formula  space group  case  theory  remark  result
monoclinic HfNbNi2  No. 12  (10-1) facet  ML-RPBE  -  CO adsorption energy (RPBE) -2.04 eV
tetragonal AcTaO4  No. 141  (112) facet  ML-r²SCAN  -  VBM depth below vacuum 6.70 eV
amorphous Al-Nb-Sc-O (cation ratio Al:Nb:Sc = 51:33:16)  -  -  ML-r²SCAN+rVV10  a learned potential made the glass  formation energy per atom -3.17 eV per atom
monoclinic RaMoYO6  No. 8  -  ML-r²SCAN+U  -  hole mass 5.8 mₑ
monoclinic Ho2Nb2C3  No. 12  (20-1) facet  ML-r²SCAN  -  workfunction 2.77 eV
Ba6Y2Hg3B4O18  P3m1  -  ML-r²SCAN  without LO-TO splitting  highest Γ-point phonon frequency 1260 1/cm
Sr2CaMoN4  Pmn21  -  ML-r²SCAN  -  E_form -1.09 eV per atom
monoclinic tellurium(VI) oxide (TeO3)  No. 14  (111) facet  ML-r²SCAN+rVV10  -  surface formation energy 1.31 J/m^2
orthorhombic ordered Hg0.75Cd1.25PBr  No. 25  -  ML-r²SCAN+rVV10  -  electron band mass 0.188 mₑ
UO2(SeO3)  C2/c  (110) surface  an ML model of the study of adsorption in HSE06 (starting from r²SCAN's structures)  -  DFT-HSE06 adsorption energy of atomic hydrogen -0.21 eV
orthorhombic Ru2TiAl  No. 51  -  ML-r²SCAN  -  E_form -0.75 eV per atom
tetragonal MnRh2S6  No. 136  -  ML-r²SCAN+U  -  estimated band gap Eg 0.00 eV
TlC3H2Se  P-1  at 300 K  ML-r²SCAN  -  lattice thermal conductivity κl in the absence of isotopic disorder 1.12 W/m-K
orthorhombic BeGeAs2  No. 33  As-on-Ge antisite defect  ML-r²SCAN with HSE06 band edges  further charges may be stable  ε(0/-) − Ev 1.01 eV
MgS2O7  P-1  -  ML-r²SCAN  -  hole mass 12.2 mₑ
I41/amd ZrSiO4(100) on Pm-3m KTaO3(100)  -  -  ML-r²SCAN+rVV10 with HSE06 band edges  -  VBO (ZrSiO4 − KTaO3) -0.62 eV
ZrRh3B  Pm-3m  (111) surface  ML-r²SCAN+rVV10  -  workfunction 5.03 eV
amorphous La-Zr-Al-O (cation ratio La:Zr:Al = 53:27:20)  -  -  ML-r²SCAN+rVV10  a learned potential made the glass  formation energy per atom -3.64 eV per atom
zirconium(0001) on a wurtzite-structured beryllium oxide (10−10) substrate  -  -  ML-r²SCAN+rVV10  this method failed a lab check  interfacial work of separation 1.26 J/m^2
monoclinic LiLaV2O6  No. 12  -  ML-HSE  -  estimated band gap Eg 2.50 eV
NaSiB3  R-3m  -  ML-r²SCAN  -  electronic contribution to the dielectric constant from r2SCAN 6.81
orthorhombic AgAlGeTe4  No. 29  -  ML-r²SCAN and r²SCAN+rVV10  -  static dielectric constant ε0 11.7
PdPtZnIr  F-43m  -  ML-r²SCAN  -  K0 235 GPa
I4/mmm Na2HgO2(001)/I-42m Zr3GeO8(001)  -  -  ML-r²SCAN+rVV10 with HSE06 band edges  -  VBO (Na2HgO2 − Zr3GeO8) 1.89 eV
monoclinic C9H12BNO4  No. 4  -  ML-r²SCAN, quasi-harmonic to first order  -  αV/3 at 300 K (r2SCAN) 21.5 10⁻⁶/K
Nb3WSe8 in bilayer form  -  -  ML-r²SCAN+rVV10  this method failed a lab check  work of adhesion 0.371 J/m^2
Ca6Te5S  P-1  -  ML-r²SCAN+rVV10  -  hole mass 0.61 mₑ
Ba3Sr3Th2Ga3Ge6  Amm2  Ba and Ge on each other's sites, charge: 0  ML-r²SCAN  -  formation energy of a pair of neighbouring anti-site defects 2.88 eV
cubic PtV2  No. 225  neutral vanadium-site vacancy, vanadium-rich environment  ML-r²SCAN  -  formation enthalpy 2.03 eV
hexagonal YHf3Bi4  No. 194  (10-10) facet  ML-r²SCAN  -  surface formation energy 0.73 J/m^2
monoclinic Pb3SnGe4Te8  No. 8  -  ML-r²SCAN+rVV10  -  static dielectric constant ε0 204
amorphous alumina covered by Re3Y, with 4.5 interfacial O atoms per nm²  -  -  ML-r²SCAN  a learned potential made the glass  work of separation W_sep without relaxation 2.87 J/m^2